Estimated by a model fitted to DFT

- bixbyite In2O3, Be on In's site next to Mg on In's site: ML-predicted HSE06 fixed-charge binding energy (q = +1) 0.92 eV
- fluorite CaF2, complex of substitutional strontium on the calcium sublattice and a Li_i interstitial: surrogate HSE06 (remark: shallow levels aren't counted) +2/+1 level below the conduction band minimum 9.1 eV